A fitted model's guesses for real and hypothetical materials (not first-principles results).

Within ML-PBEsol+U, on the structure from r²SCAN+U, MoFeCa$_{3}$O$_{7}$ in I4mm is found to have a clamped-ion dielectric permittivity ε(∞) of 5.8. NbBiO$_{4}$ in R3 was studied in ML-DFT-r2SCAN, where its ε$_{elec}$ from r2SCAN equals 5.5. Ga$_{3}$PSe$_{2}$S$_{2}$ in Pmn2$_{1}$ was studied in ML-DFT-r2SCAN, where its ε$_{elec}$ from r2SCAN equals 6.7. Within ML-DFT-r2SCAN, TaPmBr$_{8}$ in P-1 is found to have an ε$_{elec}$ from r2SCAN of 4.1. RhOF in P2$_{1}$/c was studied in ML-DFT-r2SCAN, where its clamped-ion dielectric permittivity ε(∞) equals 10. GdFe3O6 in P-1 was studied in ML-HSE06, on the structure from r²SCAN, where its electronic contribution to the relative permittivity at the HSE06 level equals 5.0. Li$_{12}$K$_{12}$SbP$_{7}$ in P3m1 was studied in ML-DFT-r2SCAN, where its ε$_{elec}$ from r2SCAN equals 5.2. Within ML-HSE06, on the structure from r²SCAN+U, Sc$_{2}$Ni$_{2}$O$_{5}$ in Pna2$_{1}$ is found to have a clamped-ion dielectric permittivity ε(∞) of 4.3.